Estimates for ideal, clean interfaces

crystal, functional, remark, result
film of monoclinic MoO2(010) on tetragonal YSi2(001), ML-r2SCAN+rVV10, -, work of separation per unit area 1.9 J m-2
film of hexagonal Nb2GaC(0001) on cubic Ge(100), ML-r2SCAN+rVV10, this method failed a lab check: work of separation, work of separation per unit area 3.2 J m-2
YOF(0001) with a Ru(0001) overlayer, ML-r2SCAN+rVV10, this method failed a lab check: a work of adhesion's change between two substrates, interface separation energy 0.6 J m-2
Ir(001) on TaN-ended Ta2N(10−11) (ε-Fe2N structure), ML-r2SCAN+rVV10, "this method has passed no lab check, and failed one on pairs that react", interface separation energy 4.3 J m-2
film of orthorhombic ScSi(001) on hexagonal Co(10-10), ML-r2SCAN+rVV10, -, work of separation per unit area 3.2 J m-2
film of cubic ScAs(100) on TaN(11-20) (P-6m2), ML-r2SCAN+rVV10, -, work of separation per unit area 2.1 J m-2
rutile-type TiO2(110) with a La(111) overlayer, ML-r2SCAN+rVV10, this method failed a lab check: a work of adhesion's change between two substrates, interface separation energy 2.7 J m-2
film of kesterite-type Cu2ZnGeTe4(001) on SnSe(010) (Cmcm), ML-r2SCAN+rVV10, -, work of separation per unit area 0.6 J m-2
film of monoclinic SrGa4O7(100) on hexagonal BaNiO3(10-10), ML-r2SCAN+rVV10, -, work of separation per unit area 1.2 J m-2
film of H-phase Ti2AlN(0001) on trigonal CaCd2Sb2(0001), ML-r2SCAN+rVV10, this method failed a lab check: work of separation, work of separation per unit area 2.6 J m-2
film of tetragonal NbP(103) on cubic PbTe(100), ML-r2SCAN+rVV10, this method failed a lab check: work of separation, work of separation per unit area 0.7 J m-2
film of orthorhombic perovskite SrNbO3(010) on cubic YSe(100), ML-r2SCAN+rVV10, -, work of separation per unit area 1.9 J m-2
film of hexagonal Pd2Ge(11-21) on γ-Ni(110), ML-r2SCAN+rVV10, -, work of separation per unit area 3.5 J m-2
film of rhombohedral Ni3Se2(10-11) on B35 CoSn(10-10), ML-r2SCAN+rVV10, -, work of separation per unit area 1.8 J m-2
film of chalcopyrite MgGeAs2(001) on cubic ZnTe(110), ML-r2SCAN+rVV10, -, work of separation per unit area 0.7 J m-2
film of rhombohedral Bi(0001) on face-centered cubic Rh(100), ML-r2SCAN+rVV10, -, work of separation per unit area 2.4 J m-2